Estimates, from a fitted model

For each compound: ML-estimated atomic volume [Å^3]; ML-estimated total thermal conductivity [W/(m K)]; ML-estimated coefficient of linear thermal expansion [10⁻⁶ K⁻¹]
K3Nd3SnTe11 | 35.2 0.62 21.9
ErIn4Rh | 21.8 31.5 14.9
Rb3Se11Zr2 | 29.9 0.84 25.2
SrGa4S7 | 22.3 1.05 10.1
AlCaF6 (P4_2/m) | 12.99 4.82 14.4
Li2P7Pd12 | 14.64 12.1 13.7
IO3Ti | 15.91 1.78 14.0
BrNb4O11Tm | 13.66 1.55 7.7